Estimates, from a fitted model

Columns: ML-estimated band gap E_g [electron-volts]; ML-estimated thermal conductivity κ [W/(cm K)]
BaCd1.3Be0.7P2: 1.4, 0.0232
S0.99In0.01F4 [P2_12_12_1, orthorhombic]: 5.9, 0.0144
BiCd2As2IO8: 3.1, 0.0137
Sr2PrSbO6: 3.9, 0.0208
SiSbSe3: 1.2, 0.0115
KGeSe2: 2.0, 0.0119
CaNbLiSe4: 1.8, 0.0119
MnK2Sb6S11: 1.5, 0.0093
CdRbAs: 0.42, 0.0214
ZnYb2S4: 2.6, 0.0243
Ti4Al2Ca2O13: 3.4, 0.0263
Pd2Re2Rb5Cl17: 1.7, 0.0077
Rb3GePS7: 2.9, 0.0074
GaNiNd3O7: 3.3, 0.0207
MoV2Mg3O10: 2.7, 0.0229
SiAg2SeS2: 2.4, 0.00211
TbNbO3.2S0.8: 2.7, 0.0257
DyNaK2Cl6: 6.4, 0.0103
RbV0.06Ta0.94S3: 1.0, 0.0078
Nd1.66Sr0.34CuO4 [Cmce, orthorhombic]: 1.9, 0.0249
BiIn2GaTe6: 0.66, 0.0053
Cu3Pd0.05Pt3.95O12: 1.0, 0.098
Al0.92Ti0.08AsO4: 5.2, 0.0467
Ca2Y0.2Bi1.8O5: 3.4, 0.0158